At the ML-r2SCAN level, LuPd2Ge2 (P4/nmm) shows a lowest plasma frequency ωp of 4.66 eV.
At the ML-r2SCAN level, monoclinic Y3RhCu (P21/c) shows a lowest plasma frequency ωp of 1.70 eV.
According to ML-r2SCAN, HoYRu2B4 (Amm2) has a lowest plasma frequency ωp of 2.37 eV.
At the ML-r2SCAN level, orthorhombic TmNbGe (Imm2) shows a lowest plasma frequency ωp of 2.08 eV.
According to ML-r2SCAN, tetragonal La2Ru4Ge3P (P4mm) has a lowest plasma frequency ωp of 3.25 eV.
At the ML-r2SCAN level, tetragonal NiNb4Mn5 (P4/mmm) shows a lowest plasma frequency ωp of 1.85 eV.
According to ML-r2SCAN, tetragonal Au7SnAl2 (I4/mmm) has a lowest plasma frequency ωp of 6.00 eV.
At the ML-r2SCAN level, trigonal Zr3Ni3Bi4P2 (P3m1) shows a lowest plasma frequency ωp of 1.18 eV.
According to ML-r2SCAN, tetragonal BaTiCoGe2 (I-4m2) has a lowest plasma frequency ωp of 1.23 eV.
According to ML-r2SCAN, Mg2Sc2PPt4Au (Pmc21) has a lowest plasma frequency ωp of 2.56 eV.
According to ML-r2SCAN, monoclinic Ta2Zr4Ca3N3 (C2/c) has a lowest plasma frequency ωp of 1.60 eV.
At the ML-r2SCAN level, triclinic Co2Ni2Hf7 (P-1) shows a lowest plasma frequency ωp of 1.76 eV.
At the ML-r2SCAN level, orthorhombic BaSrMn2N4 (Pnma) shows a lowest plasma frequency ωp of 0.37 eV.
At the ML-r2SCAN level, tetragonal Ca2Ac2Mg4AlGe7 (P-4m2) shows a lowest plasma frequency ωp of 0.60 eV.
According to ML-r2SCAN, tetragonal ZrNiAs2 (I-42d) has a lowest plasma frequency ωp of 2.44 eV.
According to ML-r2SCAN, orthorhombic La5RhGe2 (Cmcm) has a lowest plasma frequency ωp of 1.54 eV.